1. Pm-3m Pd3Sn(110) on P-3m1 La2O3(01-11): ML-r²SCAN+rVV10 with HSE06 band edges (remark: this method failed a lab check) electron barrier 2.59 eV
2. P6_3/mmc Zr(10-10)/C2/c BiVO4(010) Schottky contact: ML-r²SCAN+rVV10 with HSE06 band edges (remark: this method failed a lab check) electron barrier 0.24 eV
3. P6/mmm LaGa2(0001)/I-4 ZnGa2Se4(100) Schottky contact: ML-r²SCAN+rVV10 with HSE06 band edges (remark: this method failed a lab check) electron barrier 0.82 eV
4. P-6m2 MoC(10-10)/Fm-3m SrO(100) Schottky contact: ML-r²SCAN+rVV10 with HSE06 band edges (remark: this method failed a lab check) electron barrier 3.76 eV